Compound, Symmetry, Functional, CIE 1976 lightness
InPt₂Rh₆W₃, F-43m, ML-r²SCAN, 83.0
TaWCuAl₃, P6₃mc, ML-r²SCAN, 76.6
CrNi₂Pt₂, C2/m, ML-r²SCAN, 85.0
IrPdAlZn, F-43m, ML-r²SCAN, 77.4
Pd₂PtTe₃, P-3m1, ML-r2SCAN+rVV10, 86.2
La₂RhMn₂, Amm2, ML-r²SCAN, 78.8
CaMg₁₄Al, Amm2, ML-r²SCAN, 95.1
Ni₃Cu, P4/mmm, ML-r²SCAN, 85.7
CoIn₂, I4₁/amd, ML-r²SCAN, 77.4
BaFeMg₃, Pm-3m, ML-r²SCAN, 72.2
La₂YAlPd₂PtRh, P-1, ML-r²SCAN, 74.9
LaTiAgBiPt2, P-6m2, ML-r2SCAN+rVV10, 75.3
Ba₂IrZn₂, C2/m, ML-r²SCAN, 75.4
MnTa₄C₂S₄, P2/m, ML-r²SCAN, 67.5
Mg₂RuAu, Fm-3m, ML-r²SCAN, 80.3
Ca3Mg2In2, Immm, ML-r²SCAN, 83.7